Machine-learning estimates, not calculations

1. Fd-3m YRh2(110) on Fm-3m NbN(100): ML-estimated r2SCAN+rVV10 work of interfacial separation 2.7 J/m^2
2. PdS$_{2}$(001) (Pbca) covered by PtCoO$_{2}$(0001) (R$\bar{3}$m): ML-estimated r2SCAN+rVV10 (remark: this method failed a lab check: work of separation) work of interfacial separation 3 J/m^2